Machine-learned estimates follow: all values approximate what the named method would give, and none is a calculation or measurement. Some random noise has been added.

In surrogate hybrid DFT (HSE06), the binding energy (positive if they attract) (between neutral defects) associated with a magnesium–iron defect pair ($\mathrm{Mg_{Ge}}$–$\mathrm{Fe_{i}}$) in germanium is 1.9 eV.
Within the surrogate hybrid DFT (HSE06) approximation, the E_bind (> 0 is attractive) for neutral defects for the hydrogen–boron complex (H_i–B_Si) in zinc-blende SiGe (alloy with ordered site occupancy) takes the value 1.7 eV.
Our surrogate hybrid DFT (HSE06) estimate of the binding energy (positive if they attract) (between neutral defects) for Sr on Si's site next to interstitial Al in diamond cubic Si (Fd-3m) is 3.5 eV.
In the case of beryllium at the germanium position neighboring bromine at the germanium position in zinc-blende GeSi (an ordered alloy), the complex binding energy (neutral pair from neutral constituents, positive = bound) from surrogate hybrid DFT (HSE06) is 2.2 eV.
Within the surrogate hybrid DFT (HSE06) approximation, the incremental interstitial binding energy for germanium containing a single manganese interstitial attached to a dopant-vacancy complex of composition SeV (remark: all defects neutral) takes the value 3.52 eV.
Density functional theory with surrogate hybrid DFT (HSE06) puts the interstitial trapping energy (energy before capture minus energy after, neutral charge states throughout) for an interstitial cobalt atom bound to a cluster of three Bi substituted next to a vacancy in diamond cubic Si (Fd-3m) at 1.3 eV.
The surrogate hybrid DFT (HSE06) functional places the neutral-interstitial binding energy for an interstitial palladium atom trapped by a monovacancy with four C substituted in its first shell in diamond cubic Si (Fd-3m) at about 1.8 eV.
The surrogate hybrid DFT (HSE06) data give the trapping energy (energy released when the neutral cluster binds one more neutral interstitial) for a complex of one vacancy and two As on adjoining lattice sites in diamond cubic Si with an extra zirconium atom between lattice sites attached as 2.6 eV.
What does surrogate hybrid DFT (HSE06) give for the binding energy of the complex (neutral defects, energy cost of separating the pair) of Na_i-Ta_i in diamond cubic Si (Fd-3m)? 0.6 eV.
